Estimated by a model fitted to DFT

{"formula": "hexagonal YGa2(11-20)/hexagonal Mo2GaC(0001) interface", "xc": "ML-predicted r²SCAN+rVV10", "interface separation energy [J/m²]": 3.9}
{"formula": "tetragonal TiAl(101)/cubic NiAl(110) interface", "xc": "ML-predicted r²SCAN+rVV10", "interface separation energy [J/m²]": 3.3}